Neural-network predictions for real and hypothetical materials (not simulated directly):

ML-r2SCAN+U gives SrBiCdFeO6 (R3, No. 146) an incompressibility of 144 GPa.

ML-r2SCAN predicts that BaLaNi10 (Pmmm, No. 47) has an incompressibility of 124 GPa.

ML-r2SCAN+rVV10 predicts that C16H14Na2N6O5 (C2, No. 5) has an incompressibility of 17.1 GPa.

ML-r2SCAN predicts that Sc4SiTe3 (P2/c, No. 13) has an incompressibility of 66 GPa.

ML-r2SCAN gives Na2BeSiSe4 (C2/c, No. 15) an incompressibility of 31.3 GPa.

ML-r2SCAN+rVV10 predicts that SrCa2SnSe4 (P2/m, No. 10) has an incompressibility of 51.8 GPa.

ML-r2SCAN+rVV10 gives Th7Cu2Si14Te5Mo9 (Pm, No. 6) an incompressibility of 106 GPa.

ML-r2SCAN predicts that SrCu6Si2 (P4/mmm, No. 123) has an incompressibility of 104 GPa.

ML-r2SCAN predicts that Ru4Ta3O14 (P4_2/mnm, No. 136) has an incompressibility of 264 GPa.

ML-r2SCAN gives Ti7IrO16 (P3_121, No. 152) an incompressibility of 204 GPa.

ML-r2SCAN predicts that YHfZr2N4 (R3m, No. 160) has an incompressibility of 238 GPa.

ML-r2SCAN gives Ba2Pd3VGa4 (P-4m2) an incompressibility of 67 GPa.

ML-r2SCAN predicts that BaSi2Ru4O11 (C2/c) has an incompressibility of 163 GPa.

ML-r2SCAN gives PrBi5O12 (R-3m) an incompressibility of 107 GPa.

ML-r2SCAN gives Sc6La2C7 (P4_332, No. 212) an incompressibility of 111 GPa.

ML-r2SCAN predicts that CaMg3Ga2 (R-3m, No. 166) has an incompressibility of 45.4 GPa.